Neural-network predictions for known or invented materials (not calculations):

C₅H₁₁AgClO₇Se in P2₁, no. 4 was studied in ML-r2SCAN+rVV10 shifted to the HSE06 gap, where its refractive index at 589 nm equals 1.7.
Within ML-r2SCAN+U shifted to the HSE06 gap, Hg₂ReO₅ in P-1, no. 2 is found to have a refractive index at 589 nm of 2.3.